{"compound": "InV3", "space_group": "P6_3/mmc, #194", "method": "ML-r2SCAN+rVV10", "ΔHf [eV/atom]": 0.0}
{"compound": "AlAcN2", "space_group": "P2_1/c, #14", "method": "ML-r²SCAN", "ΔHf [eV/atom]": -1.5}
{"compound": "Zr9Ir2C8", "space_group": "I4/mmm", "method": "ML-r²SCAN", "ΔHf [eV/atom]": -0.9}
{"compound": "Fe3Ga4InMg24", "space_group": "R3m, #160", "method": "ML-r²SCAN", "ΔHf [eV/atom]": 0.0}
{"compound": "Ta17CrN9", "space_group": "Cm, #8", "method": "ML-r²SCAN", "ΔHf [eV/atom]": -1.0}
{"compound": "La8ScZn16Ag7O32", "space_group": "I-42m, #121", "method": "ML-r2SCANh", "ΔHf [eV/atom]": -2.1}
{"compound": "O3Pt3Si", "space_group": "Pmmn, #59", "method": "ML-r²SCAN", "ΔHf [eV/atom]": -1.2}
{"compound": "Hf8C7As", "space_group": "Fm-3m, #225", "method": "ML-r²SCAN", "ΔHf [eV/atom]": -1.1}